compound, space group, method, remark, result
rhombohedral AuYO₂, R3̄m, ML-r²SCANh, without LO-TO splitting, highest zone-center phonon frequency 663 cm-1
ScInAl2O6, Pm, ML-DFT (r2SCAN), -, shear modulus 105 GPa
monoclinic Ru₅IrCr₂Se₂, C2/m, ML-r²SCAN+rVV10, -, formation energy -0.04 eV/atom
tetragonal SnAlRh₄Mg₂, P4/mmm, ML-DFT (r2SCAN), -, estimated band gap 0.00 eV